Approximate values: calculated results with some random noise added.

Method: approximate HSE06; property: metastable (+/0) donor level above the valence band; structure: the V_O–Ga_Al center in theta-Al₂O₃; value: about 2.68 eV.
The approximate r²SCAN result for the metastable acceptor ionization energy (0/-) of the Hᵢ–Sc_Al center in AlN is 1.4 eV.
Approximate r²SCAN predicts the metastable (-/2-) double acceptor level above the valence band for the F_O–Al_Hf center in HfO₂ (Pca2₁) to be 4.3 eV.
Here the metastable (+/0) donor level above the valence band for the Ge_Al–Ga_Al center in alpha-Al₂O₃ (R3̄c) is given by approximate HSE06 as about 5.80 eV.
The value we adopt for the approximate r²SCAN metastable (2-/3-) triple acceptor level above the valence band of the Si_Hf–La_Hf center in HfZrO₄ (Pc, chemically ordered alloy) (remark: some electrons of La_Hf–Si_Hf(-3) may be the host's own) is 4.6 eV.
The approximate HSE06 number for the metastable (+/0) donor level above the valence band of the Ge_Y–Al_Y center in cubic Y₂O₃ is about 4.40 eV.
According to approximate r²SCAN, the metastable (3+/2+) triple donor level above the valence band for the Hᵢ–V_C center in 4H-SiC (P6₃mc) equals about 0.5 eV.
Based on approximate HSE06, the metastable acceptor ionization energy (0/-) for the Al_Ge–Al_Ge center in α-quartz GeO₂ (P3₁21) (remark: the host may rearrange around Al_Ge–Al_Ge(0)) is estimated at 1.77 eV.
The metastable acceptor ionization energy (0/-) that approximate HSE06 assigns to the Nᵢ–S_N center in AlN is about 5.2 eV.
Approximate HSE06 puts the metastable (-/2-) double acceptor level above the valence band for the V_Al–Sr_La center in rhombohedral LaAlO₃ (R3̄c) at about 1.7 eV.
